Al7Ga2Y3 (space group Cmmm)
functional: ML-r2SCAN
optical reflectivity R at 550 nm: 59.5 %